Surrogate-model predictions

β-Si3N4, Al on Si's site next to interstitial Na | estimated HSE06 | fixed-charge binding energy for Al_Si(-1) + Na_i(-1) → Al_Si–Na_i(-2): -0.21 eV
ferroelectric orthorhombic HfO2, Te_O-Ti_Hf pair | ML-predicted HSE06 | reaction energy gain for Te_O(0) + Ti_Hf(-2) → Te_O–Ti_Hf(-2): 0.93 eV
wurtzite ZnO [P63mc], interstitial N in the first coordination shell of Sn occupying one Zn site | ML-HSE06 | reaction energy gain for Sn_Zn(+2) + N_i(-1) → Sn_Zn–N_i(+1): 1.52 eV
cubic BN, gallium at a nitrogen site paired with a niobium atom occupying a boron site | ML-HSE06 | binding energy (positive if they attract) (Ga_N(0) + Nb_B(+2) → Ga_N–Nb_B(+2)): 2 eV
c-In2O3, complex of the Co interstitial and one Fe atom in place of a host In atom at nearest-neighbour separation | ML-predicted HSE06 | energy released by the reaction Fe_In(0) + Co_i(+3) → Fe_In–Co_i(+3): 0.41 eV
zinc-blende GaAs, complex of a carbon atom occupying a gallium site and copper on the gallium site | ML-HSE06 | charge-conserving binding energy for C_Ga(+1) + Cu_Ga(-2) → C_Ga–Cu_Ga(-1): 0.75 eV
α-quartz SiO2, Mg_Si-N_i pair | ML-estimated HSE06 | binding energy (positive if they attract) (between neutral defects): 3.91 eV
bixbyite Sc2O3, substitutional fluorine on the oxygen sublattice next to nitrogen on the oxygen site | ML-estimated HSE06 | binding energy (positive if they attract) (between neutral defects): 3.47 eV
wurtzite GaN, Mo_Ga-Ta_Ga complex | surrogate HSE06 | binding energy (positive if they attract) (Mo_Ga(+2) + Ta_Ga(+2) → Mo_Ga–Ta_Ga(+4)): -1.6 eV
4H-SiC [P63mc], Ru substituting for Si with one Mg atom in place of a host Si atom as its nearest neighbour | ML-estimated HSE06 | energy released by the reaction Mg_Si(-1) + Ru_Si(+1) → Mg_Si–Ru_Si(0): 1.83 eV
InGaZnO4 [P2/m], first-neighbour pair formed by an extra Na atom between lattice sites and a single B atom replacing In, an ordered alloy | estimated HSE06 | fixed-charge binding energy for B_In(+1) + Na_i(+1) → B_In–Na_i(+2): 0.29 eV
alpha-Al2O3, complex of Se substituting for O and a vacant O site at nearest-neighbour separation | ML-predicted HSE06 | association energy for Se_O(0) + v_O(+2) → Se_O–v_O(+2): 1.17 eV